Estimates, from a fitted model

# ML-estimated electronic dielectric constant
Nb3VGa4O16: 4.3
Ga5Br7 (Cc, No. 9): 4.2
Cs4CrPb2O7: 3.6
SnI0.75F3.25: 2.8
CrNi2O5: 4.9
SnNCl: 4.6
CeBr3O9: 3.6
Ni0.85V2Se2O2: 13
K3Ca3InAs4: 6.7
Ba0.9Sr0.1O: 3.8
PdCl4: 5.2
GaSb0.32As0.68: 12
Fe2W3O8: 5.7
InCoO3: 5.7
Ba4Cl3F5: 2.6
GaAs0.83Sb0.17: 12
Ge0.91Sn0.09S: 11
F3I (Cmc21, No. 36): 2.9
Yb3RhBr12: 3.8
Ba4Si3Te10: 6.8
Cs2SrSnS4: 4.0
C3N2 (Ia-3, No. 206): 3.6
K2NaPtICl4: 3.0
Tb3YN4: 10